compound & functional & remark & ΔVth [V] \\
\hline
SiO2/HfO2 (amorphous, oxide dipole layer with Tm/W = 50/50) & ML-r2SCAN meta-GGA & a learned potential made the glass; this method failed a lab check; the HfO2 is largely crystalline & -0.12 \\
amorphous SiO2/HfO2 with an oxide layer of 75% Cs and 25% P & ML-r2SCAN meta-GGA & a learned potential made the glass; this method failed a lab check; the HfO2 is largely crystalline & -1.81 \\
amorphous SiO2/HfO2 with an oxide layer of Sr & ML-r2SCAN meta-GGA & a learned potential made the glass; this method failed a lab check; the HfO2 is largely crystalline & -1.15 \\
SiO2/HfO2 (amorphous, oxide dipole layer with Zr/Te = 75/25) & ML-r2SCAN meta-GGA & a learned potential made the glass; this method failed a lab check; the HfO2 is largely crystalline & -0.31 \\
SiO2/HfO2 (amorphous, oxide dipole layer with La/Ra = 75/25) & ML-r2SCAN meta-GGA & a learned potential made the glass; this method failed a lab check; the HfO2 is largely crystalline & -0.81 \\
SiO2/HfO2 (amorphous, oxide dipole layer with Zr/Nb = 75/25) & ML-r2SCAN meta-GGA & a learned potential made the glass; this method failed a lab check; the HfO2 is largely crystalline & -0.09 \\
amorphous SiO2/HfO2 with an oxide layer of 75% Tb and 25% C & ML-r2SCAN meta-GGA & a learned potential made the glass; this method failed a lab check; the HfO2 is largely crystalline & -0.40 \\
amorphous SiO2/HfO2 with an oxide layer of Bi, at 3.6×10¹⁴ cations/cm² & ML-r2SCAN meta-GGA & a learned potential made the glass; this method failed a lab check; the HfO2 is largely crystalline & -0.72 \\
SiO2/HfO2 (amorphous, oxide dipole layer with Nd/Zr = 50/50) & ML-r2SCAN meta-GGA & a learned potential made the glass; this method failed a lab check; the HfO2 is largely crystalline & -0.35 \\
amorphous SiO2/HfO2 with an oxide layer of 75% Eu and 25% Y & ML-r2SCAN meta-GGA & a learned potential made the glass; this method failed a lab check; the HfO2 is largely crystalline & -0.40 \\
SiO2/HfO2 (amorphous, oxide dipole layer with Pa/Ta = 75/25) & ML-r2SCAN meta-GGA & a learned potential made the glass; this method failed a lab check; the HfO2 is largely crystalline & -0.21 \\
SiO2/HfO2 (amorphous, oxide dipole layer with Sm/Pa = 50/50) & ML-r2SCAN meta-GGA & a learned potential made the glass; this method failed a lab check; the HfO2 is largely crystalline & -0.24 \\
SiO2/HfO2 (amorphous, oxide dipole layer with Al/Ga = 75/25) & ML-r2SCAN meta-GGA & a learned potential made the glass; this method failed a lab check; the HfO2 is largely crystalline & 0.20 \\
amorphous SiO2/HfO2 with an oxide layer of U, at 10.9×10¹⁴ cations/cm² & ML-r2SCAN meta-GGA & a learned potential made the glass; this method failed a lab check; the HfO2 is largely crystalline & -0.26 \\
amorphous SiO2/HfO2 with an oxide layer of 75% Ta and 25% Tb & ML-r2SCAN meta-GGA & a learned potential made the glass; this method failed a lab check; the HfO2 is largely crystalline & -0.16 \\
SiO2/HfO2 (amorphous, oxide dipole layer with Ge/Zr = 50/50) & ML-r2SCAN meta-GGA & a learned potential made the glass; this method failed a lab check; the HfO2 is largely crystalline & -0.08 \\
amorphous SiO2/HfO2 with an oxide layer of Pb & ML-r2SCAN meta-GGA & a learned potential made the glass; this method failed a lab check; the HfO2 is largely crystalline & -0.91 \\
amorphous SiO2/HfO2 with an oxide layer of 75% Cs and 25% Nb & ML-r2SCAN meta-GGA & a learned potential made the glass; this method failed a lab check; the HfO2 is largely crystalline & -1.73 \\
amorphous SiO2/HfO2 with an oxide layer of 75% Dy and 25% Li & ML-r2SCAN meta-GGA & a learned potential made the glass; this method failed a lab check; the HfO2 is largely crystalline & -0.57 \\
SiO2/HfO2 (amorphous, oxide dipole layer with B/Mo = 50/50) & ML-r2SCAN meta-GGA & a learned potential made the glass; this method failed a lab check; the HfO2 is largely crystalline & -0.22 \\
amorphous SiO2/HfO2 with an oxide layer of 50% Al and 50% Ti & ML-r2SCAN meta-GGA & a learned potential made the glass; this method failed a lab check; the HfO2 is largely crystalline & 0.08 \\
amorphous SiO2/HfO2 with an oxide layer of 50% Tb and 50% Tm & ML-r2SCAN meta-GGA & a learned potential made the glass; this method failed a lab check; the HfO2 is largely crystalline & -0.33 \\
SiO2/HfO2 (amorphous, oxide dipole layer with Ho/Rb = 50/50) & ML-r2SCAN meta-GGA & a learned potential made the glass; this method failed a lab check; the HfO2 is largely crystalline & -1.17 \\
amorphous SiO2/HfO2 with an oxide layer of In, at 10.9×10¹⁴ cations/cm² & ML-r2SCAN meta-GGA & a learned potential made the glass; this method failed a lab check; the HfO2 is largely crystalline & -0.17 \\